Learned estimates of DFT results for possibly hypothetical materials (not calculations).

Within ML-r2SCAN+rVV10, the HfTe2–monolayer SnSe interface is found to have an ideal work of separation (unrelaxed) of 0.33 J/m2.

Within ML-r2SCAN+rVV10, monolayer GaSe on Ir(100) is found to have an ideal work of separation (unrelaxed) of 1.24 J/m2.

Within ML-r2SCAN+rVV10, the WSi2(110)–monolayer MoS2 interface is found to have an ideal work of separation (unrelaxed) of 0.95 J/m2.

the Al(110)–monolayer HfS2 interface was studied in ML-r2SCAN+rVV10, where its ideal work of separation (unrelaxed) equals 0.73 J/m2.

the Rh(111)–monolayer SnSe2 interface was studied in ML-r2SCAN+rVV10, where its ideal work of separation (unrelaxed) equals 3.25 J/m2.

the Ca2N–monolayer GeSe interface was studied in ML-r2SCAN+rVV10, where its ideal work of separation (unrelaxed) equals 2.25 J/m2.

Within ML-r2SCAN+rVV10, the IrO2(110)–monolayer PtTe2 interface is found to have an ideal work of separation (unrelaxed) of 1.19 J/m2.

Within ML-r2SCAN+rVV10, the HfN(100)–monolayer PdSe2 interface is found to have an ideal work of separation (unrelaxed) of 3.71 J/m2.

the MoSi2(110)–monolayer WSe2 interface was studied in ML-r2SCAN+rVV10, where its ideal work of separation (unrelaxed) equals 0.63 J/m2.

the Cu(110)–monolayer BiOBr interface was studied in ML-r2SCAN+rVV10, where its ideal work of separation (unrelaxed) equals 0.55 J/m2.

the NbC(100)–monolayer MoSi2N4 interface was studied in ML-r2SCAN+rVV10, where its ideal work of separation (unrelaxed) equals 0.46 J/m2.

monolayer phosphorene on Ru(10-11) was studied in ML-r2SCAN+rVV10, where its ideal work of separation (unrelaxed) equals 4.95 J/m2.

Within ML-r2SCAN+rVV10, the AuIn2(111)–monolayer ZrSe2 interface is found to have an ideal work of separation (unrelaxed) of 0.57 J/m2.

monolayer MoTe2 on Ti2CCl2 was studied in ML-r2SCAN+rVV10, where its ideal work of separation (unrelaxed) equals 0.27 J/m2.

monolayer GeSe on NbC(100) was studied in ML-r2SCAN+rVV10, where its ideal work of separation (unrelaxed) equals 0.84 J/m2.

Within ML-r2SCAN+rVV10, the W(100)–monolayer ZrNCl interface is found to have an ideal work of separation (unrelaxed) of 1.16 J/m2.

Within ML-r2SCAN+rVV10, the Cr(110)–monolayer PtS2 interface is found to have an ideal work of separation (unrelaxed) of 2.63 J/m2.

Within ML-r2SCAN+rVV10, the Pt3Sn(111)–monolayer GeSe interface is found to have an ideal work of separation (unrelaxed) of 1.69 J/m2.

Within ML-r2SCAN+rVV10, monolayer ZrS3 on Tl(10-10) is found to have an ideal work of separation (unrelaxed) of 0.43 J/m2.

the NiTe2–monolayer MoSe2 interface was studied in ML-r2SCAN+rVV10, where its ideal work of separation (unrelaxed) equals 0.30 J/m2.

Within ML-r2SCAN+rVV10, the TaN(110)–monolayer WSSe (S side down) interface is found to have an ideal work of separation (unrelaxed) of 1.47 J/m2.

Within ML-r2SCAN+rVV10, the As(01-12)–monolayer BiOBr interface is found to have an ideal work of separation (unrelaxed) of 0.27 J/m2.

the TaS2–monolayer MoTe2 interface was studied in ML-r2SCAN+rVV10, where its ideal work of separation (unrelaxed) equals 0.36 J/m2.

the Cd(0001)–monolayer Sb2Te3 interface was studied in ML-r2SCAN+rVV10, where its ideal work of separation (unrelaxed) equals 0.49 J/m2.